A fitted model's guesses for possibly hypothetical materials

| Formula | Space group | System | Theory | Remark | Result |
|---|---|---|---|---|---|
| Al6TeO12 | R-3 | temperature: 300 | ML-r2SCAN+rVV10 | - | mean lattice thermal conductivity with one isotope of each element at 300 K by the Boltzmann equation in r2SCAN 19.5 W/(m K) |
| La2Pr4Y3O12 | P2_1/c, no. 14 | 300 K | ML-r2SCAN meta-GGA | - | isotopically pure lattice thermal conductivity 2.99 W/(m K) |
| Sc5Ta2AsC4 | R-3m | (01-15) surface | ML-r2SCAN meta-GGA | - | adsorption energy of S by r2SCAN -3.68 eV |
| Ag2CuAsO4 | P1 | interstitial H | ML-HSE06 hybrid DFT | further charges may be stable | transition level above valence band (+1/0) 0.99 eV |
| Cu6HfTaTe7I | R3m | temperature: 300 | ML-r2SCAN meta-GGA | - | mean lattice thermal conductivity with one isotope of each element at 300 K by the Boltzmann equation in r2SCAN 1.77 W/(m K) |
| VTe2/monolayer MoSSe (S side down) contact | - | - | ML-r2SCAN+rVV10 with HSE06 band edges | this method failed a lab check | electron barrier 0.53 eV |
| amorphous Se86Bi14 oxide | - | - | ML-r2SCAN+rVV10 | a learned potential made the glass | formation energy -1.11 eV/atom |
| Fm-3m KBr(100)/Cmc2_1 Ag5SbS4(110) interface | - | - | ML-r2SCAN+rVV10 with HSE06 band edges | - | valence offset (film less substrate) -1.34 eV |